Formula, Functional, Remark, ΔEf [eV atom⁻¹]
amorphous Na₀.₅₁N₀.₂₆H₀.₂₃ (mass density 2.455 g cm⁻³), ML-r²SCAN+rVV10, a learned potential made the glass, -0.34
amorphous germanium lanthanum oxynitride (Ge₀.₈₄La₀.₁₆O₁.₄₂N₀.₃₃₃), ML-r²SCAN+rVV10, a learned potential made the glass, -1.76
amorphous W32Co26Ta15P27, ML-r2SCAN, a learned potential made the glass, -0.19
amorphous La₀.₄₅W₀.₂₆N₀.₂₂O₀.₀₇ (mass density 2.638 g cm⁻³), ML-r²SCAN+rVV10, a learned potential made the glass, -0.66
Co₀.₈₈B₀.₀₆Ti₀.₀₆ glass, ML-r2SCAN, a learned potential made the glass, 0.05
amorphous C42H29Si29 at 2.444 g/cm³, ML-r²SCAN+rVV10, a learned potential made the glass, 0.07
amorphous Ga₀.₄₅Mg₀.₂₃Zn₀.₁₉Sn₀.₁₃O₁.₃₅, ML-r²SCAN+rVV10, a learned potential made the glass, -2.08
"amorphous silicon germanium calcium aluminum oxide (Ge/(Si+Ge+Ca+Al) = 0.22, Ca/(Si+Ge+Ca+Al) = 0.19, Al/(Si+Ge+Ca+Al) = 0.14)", ML-r²SCAN+rVV10, a learned potential made the glass, -2.79
amorphous Zr82Al14B4 oxide, ML-r²SCAN+rVV10, a learned potential made the glass, -3.57
amorphous Zr₀.₅₅Sn₀.₄₅Ox, ML-r²SCAN+rVV10, a learned potential made the glass, -2.79
amorphous S₀.₇₃Si₀.₂₇, ML-r²SCAN+rVV10, a learned potential made the glass, -0.53
amorphous Fe70P18Ni12, ML-r2SCAN, a learned potential made the glass, -0.11
amorphous Si₀.₇₃Hf₀.₂₇Ox, ML-r²SCAN+rVV10, a learned potential made the glass, -3.13
amorphous Zr55Ni45 oxynitride with 41% N, ML-r²SCAN+rVV10, a learned potential made the glass, -2.14
amorphous Fe₀.₅₇Si₀.₂₂P₀.₁₇B₀.₀₄, ML-r2SCAN, a learned potential made the glass, -0.08
amorphous Al₀.₅Hf₀.₂₆Zr₀.₂₄O₁.₇₅, ML-r²SCAN+rVV10, a learned potential made the glass, -3.48